Predictions of a model fitted to DFT for materials that may not exist.

With an ML model of the study of a defect (r2SCAN, against HSE06's band edges), we obtain for an interstitial Cl atom (Cl<sub>i</sub>) in Ba2 O7 Ta2 in Cmcm (remark: further charges may be stable) an E<sub>form</sub> (mid-gap Fermi level, growth conditions favoring the defect) of 2.98 eV. With ML-r2SCAN with HSE06 band edges, we obtain for Sc on Lu's site in LuSbO4 in C2/c (in the growth that favours it most) (remark: further charges may be stable) a defect formation energy with E<sub>F</sub> halfway between the VBM and CBM of 0.38 eV. Calculations on a vacant Ga site (VGa) in Al1 Ga1 O3 in P-31m (at the defect's most favorable μ limit) with ML-r2SCAN with HSE06 band edges (remark: further charges may be stable) yield a defect formation energy with E<sub>F</sub> halfway between the VBM and CBM of 3.84 eV. Calculations on interstitial Li in SiC in F-43m with an ML model of the study of a defect (r2SCAN, against HSE06's band edges) (remark: further charges may be stable) yield an E<sub>form</sub> (mid-gap Fermi level, growth conditions favoring the defect) of 0.83 eV.